the potassium protactinium uranium sulfide K4PaU3S8 (P4/mbm) was studied in ML-HSE06, where its estimated E_gap equals 0.00 eV.

the zinc molybdenum oxide ZnMo2O7 (Pa-3) (temperature: 300 K) was studied in ML-r2SCAN, where its κ_L (isotopically pure) equals 0.89 W/m·K.